| crystal | theory | n-type Schottky barrier [eV] |
|---|---|---|
| rock salt-type KBr(001)–RuAl(110) interface | ML-r²SCAN+rVV10 with HSE06 band edges | 2.13 |
| lithium niobate-type LiNbO3(11−20)–W(110) interface | ML-r²SCAN+rVV10 with HSE06 band edges | 0.92 |